formula & symmetry & functional & formation energy [eV per atom] \\
\hline
monoclinic SnPd$_{4}$Ca$_{2}$Ge & C2/m, monoclinic & ML-DFT (r2SCAN) & -0.7 \\